Learned estimates of DFT results for known or invented materials (not first-principles results)

When a Zn0.9375Cd0.0625S0.375Se0.625/Si1−xGex (x = 0.40625) heterostructure grown on GaP(110) is calculated with ML-HSE06 with spin–orbit coupling (remark: this method failed a lab check), the hole barrier from the first layer into the second is -1.25 eV.
When a GaAs/AlxGa1−xAs (x = 0.8125) heterostructure grown on AlAs0.8125P0.1875(001) is calculated with ML-HSE06 with spin–orbit coupling (remark: this method failed a lab check), the hole barrier from the first layer into the second is 0.49 eV.